{"formula": "Zr2TaC2N", "sg": "#164", "xc": "ML-DFT-r2SCAN", "Young's modulus [GPa]": 462}